Surrogate-model predictions

We ran ML-predicted r2SCAN+rVV10 on Cr(100) [Im-3m] deposited on AgSbF6(100) [Ia-3] (remark: this method failed a lab check: work of separation) and found that its work of separation is 3.22 J/m².

When Cmcm ZrSi2(001) on Pm-3m Ni3Ge(100) is calculated with ML-predicted r2SCAN+rVV10, the work of separation is 4.83 J/m².

We ran ML-predicted r2SCAN+rVV10 on NdSb(100) [Fm-3m] deposited on Ta2C(0001) [P-3m1] and found that its work of separation is 2.45 J/m².

When PmPo(100) [Fm-3m] deposited on CdO(100) [Fm-3m] is calculated with ML-predicted r2SCAN+rVV10 (remark: this method failed a lab check: work of separation), the work of separation is 1.53 J/m².

When In2O3(110) (bixbyite type) covered by Cu(001) is calculated with ML-predicted r2SCAN+rVV10 (remark: this method failed a lab check: a work of adhesion's change between two substrates), the work of separation is 1.72 J/m².

When FeAl3Si2(001) [Pbcn] deposited on InP(110) [F-43m] is calculated with ML-predicted r2SCAN+rVV10 (remark: this method failed a lab check: work of separation), the work of separation is 1.83 J/m².

When BaAgP(0001) [P6_3/mmc] deposited on Fe2O3(0001) [R-3c] is calculated with ML-predicted r2SCAN+rVV10, the work of separation is 1.67 J/m².

We ran ML-predicted r2SCAN+rVV10 on Y2BiO2(101) [I4/mmm] deposited on Cu2GeTe3(121) [Imm2] and found that its work of separation is 1.27 J/m².

When Ru(0001) on HfSi(210) (FeB structure) is calculated with ML-predicted r2SCAN+rVV10 (remark: this method has passed no lab check, and failed one on pairs that react), the work of separation is 4.24 J/m².

When Fm-3m Yb(100) on P4/mmm BaNb4O6(001) is calculated with ML-predicted r2SCAN+rVV10, the work of separation is 1.88 J/m².

When Fm-3m YB12(111) on P63/mmc ZrNi3(0001) is calculated with ML-predicted r2SCAN+rVV10, the work of separation is 5.43 J/m².

When Co2FeAl(111) [Fm-3m] deposited on SnS(100) [Pnma] is calculated with ML-predicted r2SCAN+rVV10 (remark: this method failed a lab check: work of separation), the work of separation is 1.8 J/m².

When TiO2(101) (rutile type) covered by NiAl(110) is calculated with ML-predicted r2SCAN+rVV10 (remark: this method failed a lab check: a work of adhesion's change between two substrates), the work of separation is 1.23 J/m².

When Ag2F(01-11) [P-3m1] deposited on CuInTe2(110) [I-42d] is calculated with ML-predicted r2SCAN+rVV10 (remark: this method failed a lab check: work of separation), the work of separation is 0.94 J/m².

We ran ML-predicted r2SCAN+rVV10 on SrF2(111) [Fm-3m] deposited on Tl2PtCl6(111) [Fm-3m] and found that its work of separation is 0.32 J/m².

We ran ML-predicted r2SCAN+rVV10 on PrPt2(100) [Fd-3m] deposited on CaS(100) [Fm-3m] (remark: this method failed a lab check: work of separation) and found that its work of separation is 1.22 J/m².

When TbVO4(110) [I4_1/amd] deposited on AlN(10-10) [P6_3mc] is calculated with ML-predicted r2SCAN+rVV10, the work of separation is 1.74 J/m².

We ran ML-predicted r2SCAN+rVV10 on Mo(100) [Im-3m] deposited on Cu3TaSe4(110) [P-43m] (remark: this method failed a lab check: work of separation) and found that its work of separation is 2.55 J/m².

When Y5Si3(0001) [P6_3/mcm] deposited on Be(0001) [P6_3/mmc] is calculated with ML-predicted r2SCAN+rVV10, the work of separation is 2.14 J/m².

When VFeSb(110) [F-43m] deposited on PtO2(100) [Pnnm] is calculated with ML-predicted r2SCAN+rVV10, the work of separation is 3.46 J/m².

When TaTe4(110) [P4/mcc] deposited on CoPt(101) [P4/mmm] is calculated with ML-predicted r2SCAN+rVV10, the work of separation is 1.43 J/m².

When Fe(100) [Im-3m] deposited on Pd20Te7(11-20) [R-3] is calculated with ML-predicted r2SCAN+rVV10, the work of separation is 2.95 J/m².

We ran ML-predicted r2SCAN+rVV10 on LaTaO4(100) [P2_1/c] deposited on LaGaO3(001) [Pnma] and found that its work of separation is 1.58 J/m².

We ran ML-predicted r2SCAN+rVV10 on C(100) [Fd-3m] deposited on ScAlO3(001) [Pnma] and found that its work of separation is 2.61 J/m².